Estimates for ideal, clean interfaces

estimated r²SCAN+rVV10 run on γ-Ni(111) grown on monoclinic Ta2O5(100) (remark: this method failed a lab check: work of separation) finished: work of separation = 1.18 J/m²
estimated r²SCAN+rVV10 run on bcc Cs(110) grown on orthorhombic BaSiN2(010) (remark: this method failed a lab check: work of separation) finished: work of separation = 0.26 J/m²
estimated r²SCAN+rVV10 run on body-centered cubic Na(100) grown on γ-Ni(100) finished: work of separation = 1.54 J/m²
estimated r²SCAN+rVV10 run on Fd-3m LiZn(100) on P213 CoSi(110) finished: work of separation = 2.33 J/m²
estimated r²SCAN+rVV10 run on film of CoAl(110) on TiAl-terminated antiperovskite-structured Ti3AlC(001) (remark: this method has passed no lab check, and failed one on pairs that react) finished: work of separation = 3.46 J/m²
estimated r²SCAN+rVV10 run on hexagonal TaB2(10-12) grown on hexagonal WC(10-10) finished: work of separation = 3.91 J/m²
estimated r²SCAN+rVV10 run on trigonal ZrTe2(0001) grown on cubic ScSe(100) finished: work of separation = 0.58 J/m²
estimated r²SCAN+rVV10 run on P63/mmc Pt2Si3(0001) on Pm-3n V3Sb(111) finished: work of separation = 4.07 J/m²